# Learned estimates of DFT results for possibly hypothetical materials

ML-r²SCAN run on largely disordered Sr₃Nb on an a-SiO₂ substrate (remark: a learned potential made the glass; this method failed a lab check) finished: effective work function = 2.9 eV